Estimated by a model fitted to DFT

Q: What does surrogate HSE give for N on O's site next to interstitial Mn in monoclinic HfO2 (P21/c)?
A: The pairing energy (N_O (q = 0) + Mn_i (q = +3) -> (N_O–Mn_i) (q = +3), energy cost of separating the pair) is 1.87 eV.